Approximate values: calculated results with some random noise added.

The approximate HSE06 hybrid DFT number for the metastable transition level below conduction band (0/-1) of O-site F (F_O) in theta-Al2O3 is 0.63 eV.
For the S–Sc complex (S_O–Sc_Hf) in m-HfO2 (remark: S_O–Sc_Hf(+5) may not be converged; a level of S_O–Sc_Hf may be missing), the metastable transition level below conduction band (+5/+4) at the approximate HSE06 hybrid DFT level of theory is about 4.2 eV.
Result for the F–F complex (F_i–F_i) in wurtzite GaN (remark: the host may rearrange around F_i–F_i(+1); the host may rearrange around F_i–F_i(0)), approximate HSE06 hybrid DFT level, metastable transition level below conduction band (+1/0): about 1.19 eV.
Within the approximate HSE06 hybrid DFT approximation, the metastable transition level below conduction band (+5/+4) for S on O's site next to interstitial F in monoclinic HfO2 (P21/c) (remark: S_O–F_i(+5) can rearrange into a lower defect; the host may rearrange around S_O–F_i(+5); S_O–F_i(+5) may not be converged; S_O–F_i can rearrange into a lower defect) takes the value about 3.13 eV.
With the approximate HSE06 hybrid DFT functional, the metastable transition level below conduction band (+1/0) for the N–vacancy complex (N_O–v_O) in InGaZnO4 (No. 10, an ordered alloy) works out to 0.1 eV.
The approximate HSE06 hybrid DFT functional places the metastable transition level below conduction band (+1/0) for a vacancy of O next to a vacancy of Sc in cubic Sc2O3 (Ia-3) at 4.48 eV.
The approximate HSE06 hybrid DFT value of the metastable transition level below conduction band (+1/0) for the Cl–F complex (Cl_O–F_i) in m-ZrO2 is 4.3 eV.
Checked the approximate HSE06 hybrid DFT metastable transition level below conduction band (-3/-4) for B on Be's site next to Li on Be's site in wurtzite BeO (P63mc) (remark: some electrons of B_Be–Li_Be(-4) may be the host's own; B_Be–Li_Be(-4) may not be converged) and got about 1.0 eV.
With exchange and correlation described by approximate HSE06 hybrid DFT, the metastable transition level below conduction band (-2/-3) for the N–Sr complex (N_O–Sr_Hf) in monoclinic HfO2 (No. 14) is 2.97 eV.
